# ML estimates for materials that may not exist

1. orthorhombic nickel fluoride (NiF₂) [Pbcn, orthorhombic]: ML-r²SCAN ε(0) 5.38
2. MgV2Pd8 [C2/m]: ML-r²SCAN formation energy from the elements -0.33 eV per atom
3. monoclinic CoSrSbO₅ [P2₁/c, monoclinic]: ML-r²SCAN effective mass of electrons 19.6 m_0
4. Zr2RuSi4Cu2 [Cmmm]: ML-r²SCAN shear elastic modulus 92 GPa
5. Ra2MnNpO6 [Fm-3m]: ML-r2SCAN+U formation energy from the elements -3.02 eV per atom
6. rhombohedral gallium gold carbide (GaAu₃C₃) [R3̄c, rhombohedral], gallium vacancy diffusion, ion charge: 3, path: the easiest: ML-r2SCAN on a learned potential's paths migration barrier Em 1.27 eV
7. orthorhombic cobalt scandium telluride (CoScTe) [Cmcm, orthorhombic]: ML-r²SCAN predicted energy gap 0.00 eV
8. Pt₂Ga₃/germanium(110) Schottky junction: ML-r²SCAN specific interfacial energy 0.69 J/m²
9. BaAgP(0001) grown on ruthenium(101̄0): ML-r2SCAN+rVV10 (remark: this method failed a lab check) separation work 1.82 J/m²
10. amorphous silica with an OsCr metal gate: ML-r²SCAN (remark: a learned potential made the glass; this method failed a lab check) effective metal work function 4.24 eV
11. Cu₃Au(111) on hafnium oxide (1̄11) (baddeleyite type): ML-r2SCAN+rVV10 with HSE06 band edges φBn 2.10 eV
12. Rb2Ba2(CO3)3 [I213]: ML-HSE06 optical dielectric constant 2.49
13. Sr2Ga3Si2 [P-3m1]: ML-r²SCAN compression modulus 55 GPa
14. glassy Sr₀.₆₇Si₀.₂₁Zn₀.₁₂Ox: ML-r²SCAN (remark: a learned potential made the glass) zero-frequency dielectric constant 12.1
15. Cs3AcU2Se6 [C2/m], temperature: 300: ML-r2SCAN+rVV10 r2SCAN-BTE orientationally averaged lattice thermal conductivity at 300 K in the isotopically pure limit 2.04 W/m·K
16. glassy Ge–Si–Se (32 at.% Ge, 9 at.% Si and 59 at.% Se): ML-r2SCAN+D3 (remark: a learned potential made the glass) form. energy -0.23 eV per atom